Surrogate-model predictions

ML-estimated r2SCAN+rVV10 gives tantalum nitride (11-20) [P-62m] on an indium arsenide (100) [F-43m] substrate (remark: this method failed a lab check: work of separation) an interfacial work of separation of 0.83 J/m².
ML-estimated r2SCAN+rVV10 gives Zr3AlN(010) [Cmcm] on a cobalt monoboride (001) [Pnma] substrate an interfacial work of separation of 4.56 J/m².
ML-estimated r2SCAN+rVV10 gives thallium antimony telluride (0001) [R-3m] on a silicon(100) [Fd-3m] substrate an interfacial work of separation of 0.68 J/m².
ML-estimated r2SCAN+rVV10 predicts that titanium diboride (0001) [P6/mmm] on a CaZn2As2(10-11) [P-3m1] substrate (remark: this method failed a lab check: work of separation) has an interfacial work of separation of 2.45 J/m².
ML-estimated r2SCAN+rVV10 predicts that the α-MoB-type molybdenum monoboride (112)/rhodium(111) interface (remark: this method has passed no lab check, and failed one on pairs that react) has an interfacial work of separation of 4.74 J/m².
ML-estimated r2SCAN+rVV10 predicts that magnesium(0001) [P63/mmc] on an iron monostannide (0001) [P6/mmm] substrate has an interfacial work of separation of 2.2 J/m².
ML-estimated r2SCAN+rVV10 gives iron(110) [Im-3m] on a niobium-tin(100) [Pm-3n] substrate an interfacial work of separation of 3.89 J/m².
ML-estimated r2SCAN+rVV10 predicts that Pd3Sn(111) [Pm-3m] on a technetium(0001) [P63/mmc] substrate has an interfacial work of separation of 4.36 J/m².
ML-estimated r2SCAN+rVV10 gives HoTl(110) [Pm-3m] on an yttrium disilicide (10-10) [P6/mmm] substrate an interfacial work of separation of 1.84 J/m².
ML-estimated r2SCAN+rVV10 predicts that cobalt(110) [Fm-3m] on a LaOS(201) [Cmce] substrate (remark: this method failed a lab check: work of separation) has an interfacial work of separation of 1.78 J/m².
ML-estimated r2SCAN+rVV10 predicts that V(110) on Li3PO4(010) (lithiophosphate structure) (remark: this method failed a lab check: a work of adhesion's change between two substrates) has an interfacial work of separation of 0.97 J/m².
ML-estimated r2SCAN+rVV10 gives P-6m2 WN(10-12) on I4/mmm Tb2O2Te(103) (remark: this method failed a lab check: work of separation) an interfacial work of separation of 2.12 J/m².
ML-estimated r2SCAN+rVV10 predicts that neodymium disulfide (010) [P21/c] on a gallium arsenide (100) [F-43m] substrate has an interfacial work of separation of 1.13 J/m².
ML-estimated r2SCAN+rVV10 gives Fm-3m NaBr(110) on Ia-3 Mg3P2(110) an interfacial work of separation of 0.77 J/m².
ML-estimated r2SCAN+rVV10 predicts that LiGa(110) [Fd-3m] on a gadolinium antimonide (100) [Fm-3m] substrate has an interfacial work of separation of 1.28 J/m².
ML-estimated r2SCAN+rVV10 predicts that PtSn(10-10) [P63/mmc] on a LuPd(100) [Pm-3m] substrate has an interfacial work of separation of 3.06 J/m².
ML-estimated r2SCAN+rVV10 gives indium(110) [I4/mmm] on a SrNb4O6(001) [P4/mmm] substrate an interfacial work of separation of 0.87 J/m².
ML-estimated r2SCAN+rVV10 predicts that calcium bromide (100) [Pnnm] on a strontium zirconate (100) [Pm-3m] substrate has an interfacial work of separation of 0.31 J/m².
ML-estimated r2SCAN+rVV10 predicts that P-4m2 Ga2AsP(100) [zincblende (110)] on Pnma Na2S5(110) has an interfacial work of separation of 0.53 J/m².
ML-estimated r2SCAN+rVV10 predicts that barium tungstate (001) [I41/a] on an AlGaAs2(001) [P-4m2] [zincblende (100)] substrate has an interfacial work of separation of 0.74 J/m².
ML-estimated r2SCAN+rVV10 gives the TiSi-terminated Mn5Si3-type pentatitanium trisilicide (10−11)/cadmium(0001) interface (remark: this method has passed no lab check, and failed one on pairs that react) an interfacial work of separation of 2.02 J/m².
ML-estimated r2SCAN+rVV10 gives niobium(111) [Im-3m] on a Ta2GaC(0001) [P63/mmc] substrate an interfacial work of separation of 4.31 J/m².
ML-estimated r2SCAN+rVV10 predicts that I-42d CuInS2(110) on P-4m2 Ga2AsP(100) [zincblende (110)] has an interfacial work of separation of 1.63 J/m².
ML-estimated r2SCAN+rVV10 gives TbMg(111) [Pm-3m] on an alumina(01-12) [R-3c] substrate (remark: this method failed a lab check: work of separation) an interfacial work of separation of 1.84 J/m².